Surrogate-model predictions

Task: estimate the ML-HSE06 result for Al on Si's site next to Pd on Si's site in silicon.
Answer: pair binding energy for a Fermi level at mid-gap 0.7 eV

Task: estimate the surrogate HSE06 result for the nearest-neighbour configuration of one Zn atom in place of a host Ga atom and the Na_i defect in wurtzite GaN.
Answer: binding energy (positive if they attract) (Fermi level at the conduction band's bottom) 0.71 eV

Task: estimate the ML-estimated HSE06 result for the Cd_Zn-V_Ga pair in crystalline InGaZnO4, with Ga and Zn ordered in rows (remark: shallow levels aren't counted).
Answer: (0/-2) level measured from the valence band maximum 1.69 eV

Q: What does surrogate HSE06 give for a single Sn atom replacing Si paired with a vacancy on the Hf sublattice at nearest-neighbour distance in hafnon, HfSiO4?
A: The charge-conserving binding energy for Sn_Si(0) + v_Hf(+1) → Sn_Si–v_Hf(+1) is 1.2 eV.

Task: estimate the ML-predicted HSE06 result for Pd occupying one Si site paired with Ga at a site normally held by C at nearest-neighbour distance in 4H-SiC (remark: shallow levels aren't counted).
Answer: position of the +2/+1 level above the VBM 0.06 eV

Q: What does surrogate HSE06 give for As on O's site next to Be on Al's site in alpha-Al2O3 in R-3c?
A: The neutral complex dissociation energy is 2.88 eV.

Task: estimate the ML-predicted r2SCAN result for mobile interstitial Ag carrying total charge +2 in C (diamond-cubic).
Answer: diffusion barrier 2.09 eV

Q: What does ML-predicted HSE06 give for the Cl_O-Cr_i pair in tetragonal SrTiO3 in I4/mcm (remark: shallow levels aren't counted)?
A: The transition level above valence band (+5/+4) is 0.28 eV.

Task: estimate the ML-predicted HSE06 result for substitutional scandium on the aluminum sublattice next to a vacancy on the arsenic site in zinc-blende AlAs.
Answer: binding energy (Fermi level at the valence band's top) 0.34 eV

Task: estimate the ML-predicted HSE06 result for the Li interstitial as a nearest neighbour of the Au_Ge substitutional defect in diamond-cubic Ge in Fd-3m (remark: shallow levels aren't counted).
Answer: location of ε(-1/-2) above the valence band edge 0.73 eV

Task: estimate the surrogate HSE06 result for a complex of Re replacing a B atom and a Co interstitial in bulk hexagonal BN.
Answer: energy gain upon Re_B(+2) + Co_i(+1) → Re_B–Co_i(+3) -1.38 eV

Q: What does ML-estimated HSE06 give for the vanadium interstitial paired with the copper interstitial in GaP?
A: The pair binding energy for Fermi energy at mid-gap (positive means attraction) is 0.08 eV.